These calculated values have been blurred a little, so none is exact.

Property: (4-/2-) level relative to the valence band maximum; system: a carbon–magnesium defect pair (C(O)–Mg(Hf)) in monoclinic hafnium oxide; approximate HSE06 value: 4.31 eV.
With approximate HSE06 + SOC, the conduction band lineup (second layer measured from the first layer) for a GaSb/In₀.₃₇₅Ga₀.₆₂₅As₀.₃₇₅Sb₀.₆₂₅ heterostructure grown on GaSb(001) is -0.53 eV.
Approximate HSE06 association energy for Fermi energy at the valence band edge (isolated defects minus complex) for a zinc–zinc defect pair (Zn(Ga)–Zn(Ga)) in gallium phosphide: -0.1 eV.
If approximate r²SCAN+rVV10 with HSE06 band edges is used for monolayer W₀.₂₅Mo₀.₇₅Te₂ stacked on monolayer MoSeS, the resulting conduction band lineup (top layer measured from the bottom layer) is 0.5 eV.
When As on C's site next to N on C's site in C (Fd-3m) is treated with approximate r²SCAN, the lowest energy found at a separation of 3.56 Å relative to the nearest-neighbor pair (charge state +2) is about 0.1 eV.
Within the approximate HSE06 approximation, the association energy for neutral defects (isolated defects minus complex) for a gallium–vacancy defect pair (Ga(Cd)–V(Cd)) in cadmium telluride takes the value 1.30 eV.
In approximate HSE06, the metastable (+/2+) level's depth below the conduction band minimum associated with a vacancy–hydrogen defect pair (V(O)–Hᵢ) in zinc oxide (remark: the atom fills the vacancy) is 2.07 eV.
For the conduction band lineup (second layer measured from the first layer) of a BiSc₀.₂₅Al₀.₇₅O₃/LaSc₀.₇₅Al₀.₂₅O₃ heterostructure grown on SrTiO₃(001) (remark: this method failed a lab check: barrier for electrons), approximate dielectric-dependent hybrid + SOC yields about 2.34 eV.
The (0/+) level relative to the valence band maximum that approximate PBE0 assigns to an aluminum–zirconium defect pair (Al(Si)–Zr(Si)) in alpha-quartz silica (P3₂21, no. 154) (remark: the host may rearrange around Al_Si–Zr_Si(+1)) is 0.80 eV.
The predicted (+/2+) level's depth below the conduction band minimum for N on O's site next to Y on Hf's site in HfO2 (Pca21), using approximate HSE06, is about 4.70 eV.
What does approximate HSE06 give for the (2-/-) level relative to the valence band maximum of a calcium–tungsten defect pair (Ca(Hf)–W(Hf)) in monoclinic hafnium oxide? 4.71 eV.
Note that the approximate r²SCAN (VASP, relaxed, spin orbit: False) E_seg relative to the bulk for sample 3 of the Si₀.₅Ge₀.₅/amorphous Ti₀.₃₃(Si,Ge)0.67 junction with Sn in place of Si at site 2 of plane 4 (coordination shell: 4 Si) is about -0.3 eV.
With the approximate HSE06 functional, the E_mig for 3D diffusion for diffusion of interstitial boron in bixbyite yttrium oxide (charge state +3) works out to about 2.0 eV.
